Surrogate-model predictions

{"compound": "bixbyite In2O3", "space_group": "Ia-3", "system": "B on In's site next to interstitial vanadium (V, which isn't a vacancy)", "method": "surrogate hybrid DFT (HSE06)", "binding energy E_b (B_In^0 + vanadium_i^3+ → (B_In–vanadium_i)^3+, positive = bound) [eV]": 1.4}
{"compound": "zincblende GaP", "system": "(F_P + Lu_Ga) complex", "method": "surrogate hybrid DFT (HSE06)", "binding energy E_b (E_F at midgap, positive = bound) [eV]": 1.05}
{"compound": "zincblende ZnSe", "space_group": "F-43m", "system": "(Be_i + N_i) complex", "method": "ML-predicted hybrid DFT (HSE06)", "binding energy E_b (neutral pair from neutral constituents, positive = bound) [eV]": 2.52}
{"compound": "fcc Cu", "system": "migration of the F_Cu–V_Cu pair", "method": "ML-predicted DFT (r2SCAN)", "migration barrier [eV]": 0.69}
{"compound": "2H-AlN", "system": "(As_Al + N_i) complex", "method": "ML-predicted hybrid DFT (HSE06)", "binding energy E_b (As_Al^2+ + N_i^1+ → (As_Al–N_i)^3+, positive = bound) [eV]": -1.42}
{"compound": "4H-SiC", "system": "(Sr_Si + Na_i) complex", "method": "ML-hybrid DFT (HSE06)", "binding energy E_b (Sr_Si^1- + Na_i^1+ → (Sr_Si–Na_i)^0, positive = bound) [eV]": 1.08}
{"compound": "α-Al2O3", "space_group": "R-3c", "system": "Ga on Al's site next to S on O's site", "method": "ML-predicted hybrid DFT (HSE06)", "remark": "shallow levels aren't counted", "E_c − ε(0/2+) [eV]": 6.52}
{"compound": "zincblende CdTe", "space_group": "F-43m", "system": "(Cl_i + Ni_i) complex", "method": "ML-estimated hybrid DFT (HSE06)", "binding energy E_b (E_F at midgap, positive = bound) [eV]": 0.34}